Within ML-r2SCAN with HSE06 band edges, ScGa3 deposited on BeTe (001) (remark: this method failed a lab check) is found to have an electron barrier height of 1.5 eV.